Approximate values: calculated results with some random noise added.

Entry for the Dy/GaN (0001) interface (remark: this method failed its lab check; 4f levels left out): approximate r2SCAN with HSE06 band edges hole barrier = about 0.56 eV.
Q: What is the approximate r2SCAN with HSE06 band edges hole barrier for MoRh3 on 6H-SiC(000-1) (remark: this method failed its lab check)? A: 1.2 eV.
When the tetragonal TiAl₃ (001)/orthorhombic Bi₂TeO₆ (010) contact (remark: this method failed a lab check: a barrier's change between two metals on one substrate) is treated with approximate r2SCAN+rVV10 with HSE06 band edges, the hole barrier is 2.15 eV.
The hole barrier that approximate r2SCAN+rVV10 with HSE06 band edges assigns to the tetragonal TiAlN₂ (001) [rock salt (100)]/half-Heusler YNiSb (100) contact (remark: this method failed a lab check: a barrier's change between two metals on one substrate) is 0.4 eV.
Here the hole barrier for the cubic LiZn (111)/tetragonal PbTiO₃ (100) contact (remark: this method failed a lab check: a barrier's change between two metals on one substrate) is given by approximate r2SCAN+rVV10 with HSE06 band edges as 2.51 eV.
The table lists the approximate r2SCAN with HSE06 band edges hole barrier for the Mo₃P/Ge (110) interface (remark: this method failed its lab check) as about 0.2 eV.
For the NaCl-type ThSe (100)/α-CdP₂ (100) contact (remark: this method failed a lab check: a barrier's change between two metals on one substrate), we find the approximate r2SCAN+rVV10 with HSE06 band edges hole barrier to be 1.40 eV.
